# Properties predicted by machine learning (not calculations)

When the interface of BiAlO$_3$ with lanthanum scandate on a (001) LaScO$_3$ substrate is calculated with an ML model of a dielectric-dependent hybrid + spin-orbit coupling (remark: this method failed a lab check), the valence-band edge of BiAlO$_3$ above that of LaScO$_3$ is 0.69 eV. We ran ML-HSE06 hybrid DFT on K2Mn(SO4)2·2H2O in P-1 and found that its high-frequency dielectric constant is 2.31. We ran ML-r2SCAN with HSE06 band edges on chromium diphosphide on InAlP$_2$(110) (remark: this method failed a lab check) and found that its φ$_{Bn}$ is 1.02 eV. When Sc$_3$RuC$_4$ on silicon(111), with interfacial Ba is calculated with ML-r2SCAN meta-GGA, the interfacial energy γ is 0.28 J m-2. When a-Y$_{0.49}$Al$_{0.31}$Zr$_{0.2}$O$_{1.6}$ is calculated with ML-r2SCAN+rVV10 (remark: a learned potential made the glass), the Young's modulus E is 125 GPa. When Ni$_4$B$_3$ on O-terminated diamond(100) is calculated with ML-r2SCAN meta-GGA, the interfacial energy γ is -1.10 J m-2. When amorphous Sb45K36P14B5 oxide is calculated with ML-r2SCAN+rVV10 (remark: a learned potential made the glass), the formation energy relative to the pure elements is -1.93 eV/atom. We ran ML-r2SCAN+U on Ni(NO$_3$)$_2$ in #205 and found that its B$_0$ is 47.8 GPa. We ran ML-r2SCAN meta-GGA on the (101) surface of K2(HCO3)F·H2O in P21/m and found that its surface energy per unit area is 0.26 J m-2. When tetragonal molybdenum dioxide (001) deposited on barium hexafluorotitanate (11$\bar{2}$0) is calculated with ML-r2SCAN+rVV10 (remark: this method failed a lab check), the ideal work of separation is 0.78 J m-2. We ran ML-r2SCAN+D3 on a-Se$_{0.51}$As$_{0.29}$Sb$_{0.2}$ (remark: a learned potential made the glass) and found that its predicted band gap (tail states excluded) is 1.51 eV. When a-S$_{0.48}$Te$_{0.35}$Ge$_{0.17}$ is calculated with ML-r2SCAN meta-GGA (remark: a learned potential made the glass), the ε$_s$ is 13.0. We ran ML-PBE0 on BaY$_2$SnSe$_6$ in #12 and found that its predicted band-gap energy is 2.01 eV. We ran ML-r2SCAN meta-GGA on Y$_2$TeSe$_2$ in #164 and found that its B$_0$ is 41.2 GPa. We ran ML-r2SCAN meta-GGA on Ca$_3$ZrTiAlZn$_2$N$_7$ in #4 and found that its B$_0$ is 126 GPa. When Al$_3$Pb in contact with a-ZrO$_2$ is calculated with ML-r2SCAN meta-GGA (remark: a learned potential made the glass; this method failed a lab check), the effective metal work function is 3.65 eV. We ran ML-r2SCAN with HSE06 band edges on Nb6C5 on SiGe(110) (remark: this method failed a lab check) and found that its φ$_{Bn}$ is 0.57 eV. When ThNBr in P4/nmm is calculated with ML-r2SCAN+rVV10, the B$_0$ is 59 GPa. When zirconium monotelluride (10$\bar{1}$1) deposited on Ba$_2$ZrO$_4$(001) is calculated with ML-r2SCAN+rVV10 (remark: this method failed a lab check), the ideal work of separation is 1.38 J m-2. When PrBiHf$_2$O$_7$ in #46 is calculated with ML-r2SCAN meta-GGA, the B$_0$ is 138 GPa. We ran ML-r2SCAN meta-GGA on a (112)-oriented surface of ZnBeTe$_2$ in #115 (from the bulk band edges) and found that its ionization energy is 5.32 eV. We ran ML-r2SCAN+rVV10 on Y$_6$Si$_2$SbSe$_3$ in #12 and found that its G-modulus is 49 GPa. We ran ML-r2SCAN meta-GGA on N in hcp Co at 600 K and found that its grain boundary segregation free energy is -0.52 eV. When vacancy-mediated Zn self-diffusion in ordered ZnTe$_{0.875}$Se$_{0.125}$ in #216 (ion charge: 2, path: the easiest) is calculated with ML-HSE06 on a learned potential's paths, the barrier height for migration is 1.24 eV.